Estimated by a model fitted to DFT

Crystal, Symmetry, System, Functional, Remark, Result
wurtzite GaN, P63mc, complex of I at a N site and a missing Ga atom, surrogate HSE06, shallow levels aren't counted, transition level above valence band (0/-1) 1.83 eV
C, Fd-3m, "B on the C site next to an extra, interstitial Fe atom", estimated HSE06, shallow levels aren't counted, thermodynamic +1/0 level above the valence band 2.05 eV
m-HfO2, -, nearest-neighbour configuration of the N-on-O substitution and interstitial Co, estimated HSE06, shallow levels aren't counted, (+1/0) level measured from the valence band maximum 3.17 eV
zinc-blende ZnSe, -, 0 state of diffusing Fe interstitials, ML-r2SCAN, -, diffusion barrier 0.49 eV